Moreover, RbLi2Br3 has an ML-estimated static dielectric constant of 8.5. Inset: DyO3Tl [No. 62]; ML-estimated low-frequency dielectric constant = 23.1.